Task: estimate the ML-r2SCAN+rVV10 result for B2 LiTl(110) covered by hexagonal MoC(101̄0).
Answer: shortest nearest-neighbor distance across the interface 2.13 Å

Task: estimate the ML-r2SCAN+rVV10 result for monoclinic Nb₂O₅(100) covered by hexagonal WC(101̄0).
Answer: shortest nearest-neighbor distance across the interface 1.53 Å

Q: What does ML-r2SCAN+rVV10 give for hexagonal ZrB₂(112̄0) covered by bct In(101)?
A: The shortest nearest-neighbor distance across the interface is 2.42 Å.

Q: What does ML-r2SCAN+rVV10 give for cubic BaS(100) covered by tetragonal TaO₂(100)?
A: The shortest nearest-neighbor distance across the interface is 2.46 Å.

Task: estimate the ML-r2SCAN+rVV10 result for cubic BaZrO₃(100) covered by orthorhombic Mo₂C(010).
Answer: shortest nearest-neighbor distance across the interface 2.10 Å

Task: estimate the ML-r2SCAN+rVV10 result for orthorhombic AlGaN₂(100) [wurtzite (11-20)] covered by orthorhombic BaPd(010).
Answer: shortest nearest-neighbor distance across the interface 2.49 Å

Task: estimate the ML-r2SCAN+rVV10 result for Fm-3m RbCl(100) on I4122 CdAs2(100).
Answer: shortest nearest-neighbor distance across the interface 2.76 Å

Q: What does ML-r2SCAN+rVV10 give for orthorhombic Si₂CN₄(100) covered by rhombohedral Zr₃O(101̄1), fit 2?
A: The shortest nearest-neighbor distance across the interface is 2.12 Å.

Q: What does ML-r2SCAN+rVV10 give for monoclinic B₄C(010) covered by rhombohedral CrCl₃(0001)?
A: The shortest nearest-neighbor distance across the interface is 2.82 Å.

Q: What does ML-r2SCAN+rVV10 give for I-42d MgGeAs2(100) on P63/mmc Ru(10-11), fit 3?
A: The shortest nearest-neighbor distance across the interface is 2.36 Å.

Task: estimate the ML-r2SCAN+rVV10 result for trigonal GaPO₄(0001) covered by trigonal CaI₂(0001).
Answer: shortest nearest-neighbor distance across the interface 2.83 Å

Task: estimate the ML-r2SCAN+rVV10 result for orthorhombic Ag₂GeS₃(100) covered by face-centered cubic Al(100).
Answer: shortest nearest-neighbor distance across the interface 2.37 Å